Learned estimates of DFT results for materials that may not exist (not calculations).

Calculations on Sr2AgCuSb2 in #187 with ML-r2SCAN meta-GGA yield a characteristic Debye temperature Θ of 257 K.

With ML-r2SCAN shifted to the HSE06 gap, we obtain for SmCoH6 in #166 a RI at 589 nm (along c) of 2.70.